Rough figures, taken from calculations and perturbed at random

When Hf(Si)–Sn(Si) in alpha-quartz silicon dioxide in P3221, no. 154 is calculated with approximate hybrid DFT (HSE06) (remark: the host may rearrange around Hf_Si–Sn_Si(-1)), the ε(0/−) − Ev is 5.43 eV.

When Si(Hf)–Zr(Hf) in monoclinic hafnium dioxide in P21/c, no. 14 is calculated with approximate hybrid DFT (HSE06), the ε(0/−) − Ev is 4.49 eV.

We ran approximate hybrid DFT (HSE06) on Ti(Al)–Zr(Al) in wurtzite aluminum nitride and found that its ε(+/0) − Ev is 3.91 eV.

When Be on Ga's site next to Si on Ga's site in β-Ga2O3 in C2/m is calculated with approximate hybrid DFT (HSE06), the ε(+/0) − Ev is 1.08 eV.